Machine-learning estimates, not calculations

Task: estimate the ML-r2SCAN+rVV10 result for SnSe (100) (Pnma) covered by HfMo2 (111) (remark: this method failed a lab check: work of separation).
Answer: W_sep 3 J m-2

Q: What does ML-r2SCAN+rVV10 give for CdSnAs2 (100) covered by ScNiSb (100)?
A: The W_sep is 1.3 J m-2.

Task: estimate the ML-r2SCAN+rVV10 result for Ti3AlN (100) covered by Ag (111).
Answer: W_sep 2.4 J m-2

Q: What does ML-r2SCAN+rVV10 give for Im-3m Cs(111) on Fm-3m Pt(110)?
A: The W_sep is 1.7 J m-2.

Q: What does ML-r2SCAN+rVV10 give for LuMg (100) covered by ScSb (100)?
A: The W_sep is 1.9 J m-2.

Task: estimate the ML-r2SCAN+rVV10 result for Fm-3m Rh(100) on P42/n Zr3Si(110).
Answer: W_sep 5.8 J m-2

Q: What does ML-r2SCAN+rVV10 give for Hf5Te4 (110) covered by Ru5Si3 (100)?
A: The W_sep is 2.5 J m-2.

Task: estimate the ML-r2SCAN+rVV10 result for SrCuAs (10-10) covered by MoSi2 (101) (remark: this method failed a lab check: work of separation).
Answer: W_sep 1.6 J m-2

Q: What does ML-r2SCAN+rVV10 give for InSb (110) covered by Mo (100) (remark: this method failed a lab check: work of separation)?
A: The W_sep is 2.6 J m-2.

Task: estimate the ML-r2SCAN+rVV10 result for AgCuS (110) covered by AgBr (100).
Answer: W_sep 0.6 J m-2

Q: What does ML-r2SCAN+rVV10 give for KLaO2 (10-14) covered by ZrSe3 (001)?
A: The W_sep is 0.5 J m-2.

Task: estimate the ML-r2SCAN+rVV10 result for NiSi (001) covered by Pt3Te4 (0001).
Answer: W_sep 1.1 J m-2

Task: estimate the ML-r2SCAN+rVV10 result for Zr2Se (010) covered by ZrRu (100).
Answer: W_sep 4.1 J m-2

Q: What does ML-r2SCAN+rVV10 give for LaOBr (001) covered by CaMg2As2 (10-11)?
A: The W_sep is 0.4 J m-2.

Task: estimate the ML-r2SCAN+rVV10 result for GaAs (110) covered by AgCd2GaS4 (100).
Answer: W_sep 0.7 J m-2

Task: estimate the ML-r2SCAN+rVV10 result for SnF4 (001) covered by NdB3O6 (10-1).
Answer: W_sep 0.4 J m-2